Ge(111) with a TaV$_{2}$ overlayer / ML-r2SCAN with HSE06 band edges (remark: this method failed a lab check) / n-type Schottky barrier height 0.55 eV
AlN(0001) with an AuIn$_{2}$ overlayer / ML-r2SCAN with HSE06 band edges (remark: this method failed a lab check) / n-type Schottky barrier height 2.16 eV
Ti2Ga3 on ZnO(000-1) / ML-r2SCAN with HSE06 band edges (remark: this method failed a lab check) / n-type Schottky barrier height 0.16 eV
ScSn2 on InAlAs2(110) / ML-r2SCAN with HSE06 band edges (remark: this method failed a lab check) / n-type Schottky barrier height 0.33 eV
SiGe(100) with a RhSn overlayer / ML-r2SCAN with HSE06 band edges (remark: this method failed a lab check) / n-type Schottky barrier height 0.78 eV
WNi4 on F-terminated diamond(001) / ML-r2SCAN with HSE06 band edges (remark: this method failed a lab check) / n-type Schottky barrier height 1.35 eV
TiRh3 on 6H-SiC(0001) / ML-r2SCAN with HSE06 band edges (remark: this method failed a lab check) / n-type Schottky barrier height 1.32 eV
α-Ga$_{2}$O$_{3}$(0001) with a NiAs$_{2}$ overlayer / ML-r2SCAN with HSE06 band edges (remark: this method failed a lab check) / n-type Schottky barrier height 1.91 eV
AlGaN$_{2}$(0001) with a VIr overlayer / ML-r2SCAN with HSE06 band edges (remark: this method failed a lab check) / n-type Schottky barrier height 1.99 eV
diamond(100) with a BePd overlayer / ML-r2SCAN with HSE06 band edges (remark: this method failed a lab check) / n-type Schottky barrier height 4.54 eV
Mn3GaC on Si(001) / ML-r2SCAN with HSE06 band edges (remark: this method failed a lab check) / n-type Schottky barrier height 0.45 eV
Ge(111) with a Ru$_{2}$Si overlayer / ML-r2SCAN with HSE06 band edges (remark: this method failed a lab check) / n-type Schottky barrier height 0.66 eV
Nb3Pt on AlN(000-1) / ML-r2SCAN with HSE06 band edges (remark: this method failed a lab check) / n-type Schottky barrier height 2.05 eV
3C-SiC(100) with a LaH$_{2}$ overlayer / ML-r2SCAN with HSE06 band edges (remark: this method failed a lab check) / n-type Schottky barrier height 0.44 eV
AlN(10-10) with an Y$_{3}$Si$_{5}$ overlayer / ML-r2SCAN with HSE06 band edges (remark: this method failed a lab check) / n-type Schottky barrier height 2.32 eV
Ti on 6H-SiC(0001) / ML-r2SCAN with HSE06 band edges (remark: this method failed a lab check) / n-type Schottky barrier height 0.94 eV